Predictions of a model fitted to DFT:

Calculations on the (311) face of DyGa₂Sn₁₄ [#216] with ML-DFT (r2SCAN) yield a surface energy γ of 0.59 J m-2. With ML-r2SCAN+U, we obtain for the (100) surface of CaZnGe2N4 [Fmm2] a surface energy γ of 1.54 J m-2. With ML-DFT (r2SCAN), we obtain for the (145̄0) face of Na₃AlH₆ [#148] a surface energy γ of 0.41 J m-2. Calculations on the (100) surface of PbMg8Hg3S12 [P1] with ML-DFT (r2SCAN) yield a surface energy γ of 0.42 J m-2. With ML-DFT (r2SCAN), we obtain for the (100) face of PbIn₂S₄ [#62] a surface energy γ of 0.36 J m-2. Calculations on the (022̄1) face of GaGe₄SbO₁₂ [#160] with ML-DFT (r2SCAN) yield a surface energy γ of 1.34 J m-2. With ML-DFT (r2SCAN), we obtain for the (001) face of CaY₃Ru [#11] a surface energy γ of 0.71 J m-2. Calculations on the (101) face of ordered Tl₂Sn₁.₅Ge₀.₅O₇ [#89] with ML-DFT (r2SCAN) yield a surface energy γ of 1.10 J m-2. With ML-r2SCAN+rVV10, we obtain for the (152) face of ordered Mg₀.₄Cd₀.₂Hg₀.₄Se [#44] a surface energy γ of 0.46 J m-2. Calculations on the (121) face of Sr₄Ga₃Ni₂Ir₁₁ [#71] with ML-DFT (r2SCAN) yield a surface energy γ of 1.57 J m-2. Calculations on the (001) face of CaB₂N₁₆ [#12] with ML-DFT (r2SCAN) yield a surface energy γ of 0.09 J m-2. Calculations on the (121̄) face of CsSmP₄O₁₂ [#14] with ML-DFT (r2SCAN) yield a surface energy γ of 0.54 J m-2.